Surrogate-model predictions

{"compound": "4H-CSi", "system": "Sr-Ti pair (Sr_C–Ti_Si)", "method": "ML-predicted HSE06 hybrid DFT", "binding energy (positive if they attract) (Fermi level at mid-gap) [eV]": 1.35}
{"compound": "C", "space_group": "#227", "system": "Zn-Na pair (Zn_C–Naᵢ)", "method": "estimated HSE06 hybrid DFT", "binding energy (positive if they attract) (Zn_C(0) + Na_i(+1) → Zn_C–Na_i(+1)) [eV]": 1.68}
{"compound": "hexagonal La₂O₃", "space_group": "#164", "system": "Br-C pair (Br_O–C_O)", "method": "ML-HSE06 hybrid DFT", "remark": "shallow levels aren't counted", "transition level above valence band (+1/0) [eV]": 3.18}
{"compound": "wurtzite GaN", "space_group": "P63mc", "system": "Mg on Ga's site next to interstitial K", "method": "ML-predicted HSE06 hybrid DFT", "binding energy (positive if they attract) (Fermi level at the conduction band's bottom) [eV]": 0.67}
{"compound": "anatase O₂Ti", "system": "Al-Sn pair (Al_Ti–Sn_Ti)", "method": "ML-estimated HSE06 hybrid DFT", "binding energy (positive if they attract) (Al_Ti(+1) + Sn_Ti(0) → Al_Ti–Sn_Ti(+1)) [eV]": 0.18}
{"compound": "BN", "space_group": "#216", "system": "Cl-Be pair (Cl_N–Beᵢ)", "method": "ML-predicted HSE06 hybrid DFT", "binding energy (positive if they attract) (between neutral defects) [eV]": 1.03}
{"compound": "ordered Hf₀.₅Zr₀.₅O₂", "space_group": "#7", "system": "Sr-vacancy pair (Sr_Hf–v_Hf), ordered alloy", "method": "ML-HSE06 hybrid DFT", "binding energy (positive if they attract) (Sr_Hf(0) + v_Hf(0) → Sr_Hf–v_Hf(0)) [eV]": 1.74}
{"compound": "GaInO₄Zn", "space_group": "#10", "system": "Mn-Zn pair (Mn_In–Zn_In), ordered alloy", "method": "ML-estimated HSE06 hybrid DFT", "binding energy (positive if they attract) (Mn_In(0) + Zn_In(-1) → Mn_In–Zn_In(-1)) [eV]": 0.05}